ML-r²SCAN+rVV10 gives hexagonal Mg(10-10)/cubic GaSb(110), coincidence cell 2 a minimum atom–atom distance between film and substrate of 2.7 Å.
ML-r²SCAN+rVV10 gives cubic Mo3Si(110)/rock-salt MgO(100) a minimum atom–atom distance between film and substrate of 2.2 Å.
ML-r²SCAN+rVV10 gives orthorhombic Ba2ZnAs2(110)/orthorhombic Ta3N5(110) a minimum atom–atom distance between film and substrate of 2.6 Å.
ML-r²SCAN+rVV10 predicts that rutile IrO2(100)/fcc Pd(111), coincidence cell 2 has a minimum atom–atom distance between film and substrate of 2.0 Å.
ML-r²SCAN+rVV10 predicts that fcc Pd(110)/cubic TiC(100) has a minimum atom–atom distance between film and substrate of 2.1 Å.
ML-r²SCAN+rVV10 gives P-6m2 WC(10-10) on Cmcm NbB(010), fit 4 a minimum atom–atom distance between film and substrate of 2.1 Å.
ML-r²SCAN+rVV10 predicts that hexagonal BN(0001)/trigonal SrMg2N2(0001) has a minimum atom–atom distance between film and substrate of 2.7 Å.
ML-r²SCAN+rVV10 predicts that orthorhombic La3TaO7(100)/tetragonal ZrO2(001) has a minimum atom–atom distance between film and substrate of 2.2 Å.
ML-r²SCAN+rVV10 gives Td-TaIrTe4(001)/trigonal Ag2BaS2(0001) a minimum atom–atom distance between film and substrate of 2.8 Å.
ML-r²SCAN+rVV10 predicts that monoclinic Nb6C5(11-1)/rhombohedral Bi2Te2S(0001) has a minimum atom–atom distance between film and substrate of 2.8 Å.
ML-r²SCAN+rVV10 gives hexagonal CdS(10-10)/β-Mg2Si(111) a minimum atom–atom distance between film and substrate of 2.5 Å.
ML-r²SCAN+rVV10 predicts that rhombohedral Al2O3(0001)/cubic GeTe(110) has a minimum atom–atom distance between film and substrate of 2.2 Å.